Ga2W: ML-estimated bulk modulus B = 161 GPa

Ag5AsS4: ML-estimated bulk modulus B = 46.4 GPa

Ba2CO4: ML-estimated bulk modulus B = 63 GPa

ZrAg2O3: ML-estimated bulk modulus B = 160 GPa